Estimated by a model fitted to DFT

## Ca(001)/HfSiO4(101) (zircon type) interface
ML-r2SCAN+rVV10 results
remark: this method failed a lab check: a work of adhesion's change between two substrates
interfacial work of separation: 1.62 J m⁻²

## hexagonal HfB2(0001) covered by AlB2-type YSi2(10-11)
ML-r2SCAN+rVV10 results
interfacial work of separation: 3.86 J m⁻²

## fcc Al(110) covered by cubic PtSn2(110)
ML-r2SCAN+rVV10 results
interfacial work of separation: 1.54 J m⁻²

## Al(001)/AlPO4(10−12) (berlinite type) interface
ML-r2SCAN+rVV10 results
remark: this method failed a lab check: a work of adhesion's change between two substrates
interfacial work of separation: 0.71 J m⁻²